Surrogate-model predictions

[surrogate r²SCAN+rVV10] film of Ir(100) [Fm-3m] on MgTi2O5(001) [Cmcm] (remark: this method failed a lab check: work of separation): work of separation = 1.48 J/m²
[surrogate r²SCAN+rVV10] film of Zr(0001) [P63/mmc] on Ta2C(0001) [P-3m1]: work of separation = 5.02 J/m²
[surrogate r²SCAN+rVV10] film of NbRh3(111) [Pm-3m] on NbTe2(20-1) [C2/m]: work of separation = 2.03 J/m²
[surrogate r²SCAN+rVV10] film of Co2MnGa(110) [Fm-3m] on PtGe(101) [Pnma]: work of separation = 3.2 J/m²
[surrogate r²SCAN+rVV10] Fm-3m Ca(100) on F-43m ScAuSn(100) (remark: this method failed a lab check: work of separation): work of separation = 1.84 J/m²
[surrogate r²SCAN+rVV10] P-421m BaS3(100) on P-3m1 Hf2N2S(0001): work of separation = 0.6 J/m²
[surrogate r²SCAN+rVV10] film of SnO(001) [P4/nmm] on AlSb(100) [F-43m]: work of separation = 0.5 J/m²
[surrogate r²SCAN+rVV10] film of Fe(111) [Im-3m] on Bi2Se3(0001) [R-3m] (remark: this method failed a lab check: work of separation): work of separation = 1.72 J/m²
[surrogate r²SCAN+rVV10] Fm-3m CoSi2(110) on Fm-3m NaBr(110) (remark: this method failed a lab check: work of separation): work of separation = 0.46 J/m²
[surrogate r²SCAN+rVV10] film of ZnSiAs2(110) [I-42d] on TlI(001) [Cmcm]: work of separation = 0.42 J/m²
[surrogate r²SCAN+rVV10] film of YGe3(001) [Cmcm] on Ge4As2Te7(0001) [R-3m] (remark: this method failed a lab check: work of separation): work of separation = 0.77 J/m²
[surrogate r²SCAN+rVV10] MgCO3(10−14) (calcite type) covered by Pd(001) (remark: this method failed a lab check: a work of adhesion's change between two substrates): work of separation = 0.67 J/m²
[surrogate r²SCAN+rVV10] film of LaS(100) [Fm-3m] on LiPb(01-12) [R-3m]: work of separation = 0.83 J/m²
[surrogate r²SCAN+rVV10] film of TaAs(001) [I41md] on YSi2(103) [I41/amd]: work of separation = 3.82 J/m²
[surrogate r²SCAN+rVV10] Im-3m V(100) on P63/mmc SrIn2P2(0001) (remark: this method failed a lab check: work of separation): work of separation = 2.24 J/m²
[surrogate r²SCAN+rVV10] film of MoSi2(101) [I4/mmm] on Mg2Sn(111) [Fm-3m] (remark: this method failed a lab check: work of separation): work of separation = 1.58 J/m²
[surrogate r²SCAN+rVV10] Pm-3m MgAg(111) on Fm-3m TaC(100): work of separation = 1.66 J/m²
[surrogate r²SCAN+rVV10] film of Ba2In2O5(100) [Ima2] on Ca4As2O(101) [I4/mmm]: work of separation = 2 J/m²
[surrogate r²SCAN+rVV10] film of HoAs(100) [Fm-3m] on LaH2(111) [Fm-3m]: work of separation = 1.16 J/m²
[surrogate r²SCAN+rVV10] film of Zr3AlN(001) [Cmcm] on BeTe(110) [F-43m] (remark: this method failed a lab check: work of separation): work of separation = 1.26 J/m²
[surrogate r²SCAN+rVV10] film of Pd7Se4(010) [P21212] on MgAl2Se4(0001) [R-3m] (remark: this method failed a lab check: work of separation): work of separation = 0.57 J/m²
[surrogate r²SCAN+rVV10] P63/mcm Y5Si3(0001) on Pm-3m VTc(111): work of separation = 3.65 J/m²
[surrogate r²SCAN+rVV10] SrVO3(110) (cubic perovskite type) covered by Ta(110) (remark: this method has passed no lab check, and failed one on pairs that react): work of separation = 2.75 J/m²
[surrogate r²SCAN+rVV10] Mg(0001) on InTaO4(−111) (wolframite structure) (remark: this method failed a lab check: a work of adhesion's change between two substrates): work of separation = 1.73 J/m²
[surrogate r²SCAN+rVV10] film of Nb6C5(11-1) [C2/m] on HfW2(111) [Fd-3m]: work of separation = 4.45 J/m²
[surrogate r²SCAN+rVV10] I4/mmm TiAl3(001) on Fm-3m ZrB12(100): work of separation = 4.58 J/m²
[surrogate r²SCAN+rVV10] film of Re(0001) [P63/mmc] on TlBiS2(0001) [R-3m] (remark: this method failed a lab check: work of separation): work of separation = 0.7 J/m²
[surrogate r²SCAN+rVV10] Pnma SrNbO3(100) on P4/nmm LaCuOS(102) (remark: this method failed a lab check: work of separation): work of separation = 1.47 J/m²
[surrogate r²SCAN+rVV10] film of Cs(110) [Im-3m] on LuRh2(111) [Fd-3m]: work of separation = 1.15 J/m²
[surrogate r²SCAN+rVV10] film of Bi(01-15) [R-3m] on SmSI(0001) [R-3m] (remark: this method failed a lab check: work of separation): work of separation = 0.23 J/m²
[surrogate r²SCAN+rVV10] Pd2Si(11−21) (Fe2P type) covered by Ta(110) (remark: this method has passed no lab check, and failed one on pairs that react): work of separation = 4.04 J/m²
[surrogate r²SCAN+rVV10] film of MoS2(0001) [P63/mmc] on CoF2(101) [P42/mnm]: work of separation = 0.34 J/m²